{"formula": "Sr4ONH2", "sg": "R-3m", "case": "(0001) surface", "xc": "ML-DFT (r2SCAN)", "vacuum work function [eV]": 3.26}